Predictions of a model fitted to DFT for known or invented materials (not simulated directly)

When a NbS2 contact to single-layer MoSSe (Se side down) is calculated with ML-r²SCAN+rVV10, the rigid work of separation is 0.36 J/m2.
We ran ML-r²SCAN+rVV10 on a TaS2 contact to single-layer BiOI and found that its rigid work of separation is 0.25 J/m2.
We ran ML-r²SCAN+rVV10 on a Co (10-10) contact to single-layer SnSe and found that its rigid work of separation is 2.59 J/m2.
We ran ML-r²SCAN+rVV10 on a NbSe2 contact to single-layer SnSe and found that its rigid work of separation is 0.44 J/m2.
We ran ML-r²SCAN+rVV10 on monolayer PbI2 on ZrSiS and found that its rigid work of separation is 0.23 J/m2.
We ran ML-r²SCAN+rVV10 on monolayer α-In2Se3 (octahedral In down) on Ru(10-10) and found that its rigid work of separation is 3.99 J/m2.
When a NbN (100) contact to single-layer α-In2Se3 (octahedral In down) is calculated with ML-r²SCAN+rVV10, the rigid work of separation is 1.88 J/m2.
When a TaN (110) contact to single-layer GaTe is calculated with ML-r²SCAN+rVV10, the rigid work of separation is 1.56 J/m2.
We ran ML-r²SCAN+rVV10 on a PdTe2 contact to single-layer HfS2 and found that its rigid work of separation is 0.24 J/m2.
When a Pd (110) contact to single-layer ZrS3 is calculated with ML-r²SCAN+rVV10, the rigid work of separation is 2.25 J/m2.
We ran ML-r²SCAN+rVV10 on a Ti3C2Cl2 contact to single-layer GaTe and found that its rigid work of separation is 0.21 J/m2.
We ran ML-r²SCAN+rVV10 on monolayer BiOCl on In(001) and found that its rigid work of separation is 0.27 J/m2.
When an Au (100) contact to single-layer WSe2 is calculated with ML-r²SCAN+rVV10, the rigid work of separation is 0.70 J/m2.
We ran ML-r²SCAN+rVV10 on a RuO2 (110) contact to single-layer GeS and found that its rigid work of separation is 2.06 J/m2.
We ran ML-r²SCAN+rVV10 on monolayer ZrS3 on Pt(100) and found that its rigid work of separation is 2.35 J/m2.
When a TiC (100) contact to single-layer α-In2Se3 (tetrahedral In down) is calculated with ML-r²SCAN+rVV10, the rigid work of separation is 0.34 J/m2.